| compound | functional | remark | Φm,eff [eV] |
|---|---|---|---|
| crystalline IrBa/a-HfSiO4 | ML-DFT (r2SCAN) | a learned potential made the glass; this method failed a lab check | 3.62 |
| Si3W/a-SiO2 | ML-DFT (r2SCAN) | a learned potential made the glass; this method failed a lab check | 4.30 |
| Ru3Nb on amorphous ZrO2 | ML-DFT (r2SCAN) | a learned potential made the glass; this method failed a lab check | 4.29 |
| Ga3Ti on amorphous SiO2 | ML-DFT (r2SCAN) | a learned potential made the glass; this method failed a lab check | 4.32 |
| crystalline Hf3V on amorphous HfO2 with 2 O/nm² between them | ML-DFT (r2SCAN) | a learned potential made the glass; this method failed a lab check | 3.56 |
| crystalline NbSc/a-ZrO2, with 7 O/nm² at the interface | ML-DFT (r2SCAN) | a learned potential made the glass; this method failed a lab check | 3.48 |
| Ru3Ni/a-ZrO2 | ML-DFT (r2SCAN) | a learned potential made the glass; this method failed a lab check | 4.47 |
| largely disordered Cu3Zr/a-Al2O3 | ML-DFT (r2SCAN) | a learned potential made the glass; this method failed a lab check | 3.80 |
| crystalline W3Ag on amorphous HfO2 | ML-DFT (r2SCAN) | a learned potential made the glass; this method failed a lab check | 4.03 |
| Cu3Os/a-SiO2 | ML-DFT (r2SCAN) | a learned potential made the glass; this method failed a lab check | 4.05 |
| crystalline Sc3MoLu4 on amorphous Al2O3 with 7 O/nm² between them | ML-DFT (r2SCAN) | a learned potential made the glass; this method failed a lab check | 3.07 |
| Al3Rh/a-HfO2 | ML-DFT (r2SCAN) | a learned potential made the glass; this method failed a lab check | 3.46 |
| Re3Ta/a-ZrO2 | ML-DFT (r2SCAN) | a learned potential made the glass; this method failed a lab check | 4.10 |
| largely disordered Ni3Sr/a-ZrO2, with 2 O/nm² at the interface | ML-DFT (r2SCAN) | a learned potential made the glass; this method failed a lab check | 3.65 |
| crystalline Rh on amorphous Al2O3 | ML-DFT (r2SCAN) | a learned potential made the glass; this method failed a lab check | 5.10 |
| crystalline Cr3Hf/a-ZrO2 | ML-DFT (r2SCAN) | a learned potential made the glass; this method failed a lab check | 3.66 |
| FeSi3/a-ZrO2 | ML-DFT (r2SCAN) | a learned potential made the glass; this method failed a lab check | 3.93 |
| crystalline ZrMoC2/a-ZrO2, with 4.5 O/nm² at the interface | ML-DFT (r2SCAN) | a learned potential made the glass; this method failed a lab check | 3.77 |
| Ba3Cr/a-HfO2, with 7 O/nm² at the interface | ML-DFT (r2SCAN) | a learned potential made the glass; this method failed a lab check | 3.36 |
| InTi/a-ZrO2, with 4.5 O/nm² at the interface | ML-DFT (r2SCAN) | a learned potential made the glass; this method failed a lab check | 3.81 |
| Zr3Sn/a-Al2O3 | ML-DFT (r2SCAN) | a learned potential made the glass; this method failed a lab check | 3.76 |
| CZr/a-Al2O3 | ML-DFT (r2SCAN) | a learned potential made the glass; this method failed a lab check | 4.08 |
| Cd3Pd/a-ZrO2 | ML-DFT (r2SCAN) | a learned potential made the glass; this method failed a lab check | 3.94 |
| Ba3Ti on amorphous SiO2 | ML-DFT (r2SCAN) | a learned potential made the glass; this method failed a lab check | 2.82 |
| AgFe/a-HfSiO4, with 7 O/nm² at the interface | ML-DFT (r2SCAN) | a learned potential made the glass; this method failed a lab check | 5.34 |
| crystalline WAlN2/a-ZrO2, with 2 O/nm² at the interface | ML-DFT (r2SCAN) | a learned potential made the glass; this method failed a lab check | 3.80 |
| crystalline NbTaC2/a-Al2O3, with 7 O/nm² at the interface | ML-DFT (r2SCAN) | a learned potential made the glass; this method failed a lab check | 4.53 |
| crystalline PtRe/a-HfSiO4 | ML-DFT (r2SCAN) | a learned potential made the glass; this method failed a lab check | 5.16 |
| Ir3Ti/a-HfO2 | ML-DFT (r2SCAN) | a learned potential made the glass; this method failed a lab check | 4.45 |
| crystalline In3HfN4 on amorphous SiO2 | ML-DFT (r2SCAN) | a learned potential made the glass; this method failed a lab check | 3.89 |
| AlLu/a-HfO2 | ML-DFT (r2SCAN) | a learned potential made the glass; this method failed a lab check | 3.35 |
| crystalline Ru3Pd/a-HfO2, with 7 O/nm² at the interface | ML-DFT (r2SCAN) | a learned potential made the glass; this method failed a lab check | 5.78 |